According to ML-r2SCAN+rVV10, R-3m LiPb(01-12) on I4/mmm NbPd3(112), fit 3 (remark: this method failed a lab check) has a work of separation of 2.18 J/m². According to ML-r2SCAN+rVV10, HfAg2SrTe2Se2 (P4/mmm, No. 123) has a hole mass of 0.40 m_e.